Machine-learning estimates, not calculations

formula  method  remark  result
Sb2S3(101)/Na2S5(011) stack  ML-r2SCAN+rVV10  -  interface separation energy 0.3 J/m^2
ScRh3(110)/orthorhombic BaTiO3(100) stack  ML-r2SCAN+rVV10  this method failed a lab check: work of separation  interface separation energy 2.3 J/m^2
ZrSi2(010)/GdNbO4(010) stack  ML-r2SCAN+rVV10  this method failed a lab check: work of separation  interface separation energy 2 J/m^2
TaSi2(10-10)/Ti5Al2C3(0001) stack  ML-r2SCAN+rVV10  -  interface separation energy 4.1 J/m^2
Ti2AlC(0001)/PdGa(100) stack  ML-r2SCAN+rVV10  -  interface separation energy 3.7 J/m^2
TiGa3(001)/Sb2Se3(100) stack  ML-r2SCAN+rVV10  this method failed a lab check: work of separation  interface separation energy 1.2 J/m^2
Pt(111) on a GaN(11−20) substrate  ML-r2SCAN+rVV10  this method failed its lab check  work of interfacial separation per unit area 2.3 J/m^2
P6/mmm LaGa2(10-12) on I41/amd Sn(110)  ML-r2SCAN+rVV10  -  interface separation energy 1.9 J/m^2
ZrIr3(111)/Pt3Si(110) stack  ML-r2SCAN+rVV10  -  interface separation energy 4.7 J/m^2
RuAl(110)/Ti2O(01-11) stack  ML-r2SCAN+rVV10  -  interface separation energy 3.9 J/m^2
PdSi(011)/Nb2O5(100) stack  ML-r2SCAN+rVV10  this method failed a lab check: work of separation  interface separation energy 1.1 J/m^2
MnPt(001)/Sb2Se3(100) stack  ML-r2SCAN+rVV10  this method failed a lab check: work of separation  interface separation energy 2 J/m^2
NiMnSb(111)/Cu(110) stack  ML-r2SCAN+rVV10  -  interface separation energy 3.3 J/m^2
Na(110) on a PdCoO2(01−11) substrate  ML-r2SCAN+rVV10  this method has passed no lab check, and failed one on pairs that react  work of interfacial separation per unit area 1.9 J/m^2
YAg(110)/LiBr(100) stack  ML-r2SCAN+rVV10  this method failed a lab check: work of separation  interface separation energy 0.4 J/m^2
Fe3Al(100)/InGaSb2(001) [zincblende (100)] stack  ML-r2SCAN+rVV10  this method failed a lab check: work of separation  interface separation energy 2.5 J/m^2